Surrogate-model predictions

{"compound": "ZnSe", "space_group": "F-43m", "system": "migration of interstitial Pt, zinc-blende, charge +1", "method": "ML-HSE06", "energy barrier for diffusion (excluding formation) [eV]": 0.38}
{"compound": "ZnO", "system": "As on O moving with a neighbouring V_O in charge state -1, wurtzite", "method": "ML-estimated HSE06", "hopping barrier for long-range diffusion [eV]": 2.96}
{"compound": "zinc-blende GaAs", "system": "interstitial Cr atom carrying total charge +2", "method": "surrogate HSE06", "diffusion barrier [eV]": 0.75}
{"compound": "bixbyite Y2O3", "system": "S(i)(-2)", "method": "estimated r2SCAN", "migration barrier [eV]": 1.73}
{"compound": "ZrSiO4", "space_group": "I41/amd", "system": "Ag migration by the interstitial mechanism, zircon-type, charge +2", "method": "surrogate r2SCAN", "long-range migration barrier [eV]": 0.31}
{"compound": "InGaAs2", "space_group": "P-4m2", "system": "Pd migration by the interstitial mechanism, ordered zinc-blende, charge +1", "method": "ML-r2SCAN", "energy barrier for diffusion (excluding formation) [eV]": 0.23}
{"compound": "Al2O3", "system": "interstitially diffusing Ni carrying total charge +3, corundum", "method": "ML-HSE06", "energy barrier for diffusion (excluding formation) [eV]": 3.2}
{"compound": "AlAs", "system": "I(As) diffusing via V(As) [+1], zinc-blende", "method": "surrogate r2SCAN", "energy barrier for diffusion (excluding formation) [eV]": 2.9}
{"compound": "YF3", "space_group": "Pnma", "system": "interstitial germanium diffusion, orthorhombic, charge +2", "method": "ML-r2SCAN", "long-range migration barrier [eV]": 1.38}
{"compound": "Hf0.5Zr0.5O2 in hafnia's polar orthorhombic form, with Hf and Zr in alternate (001) planes", "system": "interstitial Fe carrying total charge +3", "method": "ML-predicted r2SCAN", "diffusion barrier [eV]": 2.53}
{"compound": "β-Ga2O3", "system": "Nb_int in charge state +5", "method": "ML-predicted r2SCAN", "migration barrier [eV]": 1.56}
{"compound": "SiC", "space_group": "F-43m", "system": "Cu migration by the vacancy mechanism, 3C, on Si's site, paired with a vacancy of Si, charge +1", "method": "ML-HSE06", "migration barrier [eV]": 4.63}
{"compound": "quartz-type GeO2", "system": "Ag in interstitial configuration in the +2 charge state", "method": "estimated r2SCAN", "energy barrier for diffusion (excluding formation) [eV]": 0.26}
{"compound": "Ge", "space_group": "Fd-3m", "system": "migration of interstitial Br, diamond-cubic, charge -1", "method": "ML-r2SCAN", "kinetic barrier to long-range diffusion [eV]": 1.19}
{"compound": "TiC", "space_group": "Fm-3m", "system": "He interstitial, rock-salt", "method": "ML-estimated r2SCAN", "activation energy for migration [eV]": 0.97}
{"compound": "LiTaO3", "system": "+2 state of interstitially diffusing W, rhombohedral", "method": "ML-r2SCAN", "migration barrier [eV]": 2.24}